Properties predicted by machine learning for materials that may not exist (not first-principles results).

ML-r²SCAN+rVV10 with HSE06 band edges gives LaOF(001) covered by BeO$_{2}$H$_{2}$(001) a valence band offset (BeO$_{2}$H$_{2}$ relative to LaOF) of -1.53 eV.